Surrogate-model predictions

{"compound": "rutile tin dioxide", "system": "(Al_Sn + Sr_Sn) complex", "method": "estimated HSE06", "binding energy (positive if they attract) (Al_Sn(-1) + Sr_Sn(0) → Al_Sn–Sr_Sn(-1)) [eV]": 1.04}
{"compound": "GaN (gallium nitride)", "system": "(Hf_Ga + Y_Ga) complex", "method": "ML-HSE06", "binding energy (positive if they attract) (Hf_Ga(+1) + Y_Ga(0) → Hf_Ga–Y_Ga(+1)) [eV]": 0.07}
{"compound": "rutile titanium dioxide", "space_group": "P4₂/mnm, tetragonal", "system": "(As_Ti + Na_Ti) complex", "method": "estimated HSE06", "binding energy (positive if they attract) (Fermi level at mid-gap) [eV]": 0.36}
{"compound": "2H-WS2", "space_group": "P63/mmc", "system": "Se on S's site next to Zn on W's site", "method": "ML-HSE06", "binding energy (positive if they attract) (between neutral defects) [eV]": 0.19}